Throughout this document, values are a machine-learned model's estimates of what the named functional would produce, not calculations or measurements. Some random noise has been added.

Our ML-estimated r2SCAN+rVV10 estimate of the relaxed interfacial work of separation for the Zn(0001)/HfSi(111) (FeB type) interface with B at a coverage of 1/2 ML (remark: this method has passed no lab check, and failed one on pairs that react) is 1.9 J m-2.
Here the segregation energy per atom (most stable interface position minus a position inside the semiconductor) for Al on a host lattice site at the Sr (fcc)/Si(100) interface (remark: an idealized interface) is given by ML-estimated DFT (r2SCAN) as -0.9 eV.
The table lists the ML-estimated hybrid DFT (HSE06) pairing energy (> 0 is attractive) for neutral pair from neutral constituents for the Se-Bi pair (Se_Si–Bi_Si) in zinc blende Si₀.₅Ge₀.₅ (F4̄3m, an ordered alloy) as 0.6 eV.
The ML-estimated hybrid DFT (HSE06) value of the association energy (positive means attraction) for neutral pair from neutral constituents for the vacancy-Mo pair (Va_B–Mo_i) in cubic BAs is 3.51 eV.
Entry for substitutional Mg on the Ge site at the interface of Sc on Ge(100) (remark: an idealized interface): ML-estimated DFT (r2SCAN) best-site segregation energy (interface minus semiconductor interior) = about -1.23 eV.
The entry for Cl on S's site next to Se on S's site in zinc-blende ZnS (F-43m) records the ML-estimated hybrid DFT (HSE06) association energy (neutral pair from neutral constituents, positive if bound) as about 0.7 eV.
Entry for a Co–Sc defect pair (Coᵢ–Sc_Si) in zinc-blende SiGe (F4̄3m, an ordered alloy): ML-estimated hybrid DFT (HSE06) pairing energy (positive means attraction) for neutral pair from neutral constituents = about 1.24 eV.
If you need the binding energy of the complex (energy released on pairing) for neutral pair from neutral constituents for oxygen on a lattice site next to a vanadium interstitial defect in diamond cubic silicon (Fd3̄m), ML-estimated hybrid DFT (HSE06) gives about 2.5 eV.
Within the ML-estimated DFT (r2SCAN) approximation, the segregation energy per atom (most stable interface position minus a position inside the semiconductor) for a single Zr interstitial at the boundary between SiGe(100) and a film of YCu2 (remark: an idealized interface) takes the value -2.51 eV.
Note that the ML-estimated hybrid DFT (HSE06) binding energy of the complex for neutral pair from neutral constituents (positive if bound) for the (Mg<sub>Si</sub>–Nb<sub>i</sub>) defect complex in zinc-blende Si<sub>0.5</sub>Ge<sub>0.5</sub> (F-43m, compositionally ordered alloy) is 1.78 eV.
Property: relaxed adhesion energy (work per area to split the interface, minimized over which surface keeps the impurity); system: Ga-terminated Ti2GaC(0001) (211 MAX type) coated with Ru(0001), with 8.8 atoms of H per square nanometre at the boundary (remark: this method has passed no lab check, and failed one on pairs that react); ML-estimated r2SCAN+rVV10 value: about 3.18 J m-2.
This section concerns Cr$_{i}$-P$_{N}$ in zinc-blende BN, whose pair binding energy (neutral pair from neutral constituents, positive if bound) in ML-estimated hybrid DFT (HSE06) is 1.5 eV.
Within the ML-estimated hybrid DFT (HSE06) approximation, the incremental interstitial binding energy for the Co_i defect trapped by the vacancy-centred Sb3V cluster in diamond-cubic Ge (Fd-3m) (remark: all defects neutral) takes the value 2.3 eV.
If you need the dopant segregation energy for S substituting for Si at the buried interface of TaRh3-covered Si(110) (remark: an idealized interface), ML-estimated DFT (r2SCAN) gives -2.4 eV.
Density functional theory with ML-estimated DFT (r2SCAN) puts the best-site segregation energy (interface minus semiconductor interior) for substitutional Zn on the Si site at the Si(110) face beneath a layer of Cu3Se2 (remark: an idealized interface) at -1.1 eV.
If you need the relaxed adhesion energy (work per area to split the interface, minimized over which surface keeps the impurity) for the Au(001)-on-Si-terminated CoSi(111) (FeSi type) interface carrying an amount of B equivalent to 0.75 ML (remark: this method has passed no lab check, and failed one on pairs that react), ML-estimated r2SCAN+rVV10 gives 2.2 J m-2.
Next is the Bi–B complex (Bi$_{\mathrm{O}}$–B$_{\mathrm{i}}$) in rutile germanium(IV) oxide, where ML-estimated hybrid DFT (HSE06) puts the E$_{bind}$ for neutral defects (energy released on pairing) at 0.06 eV.
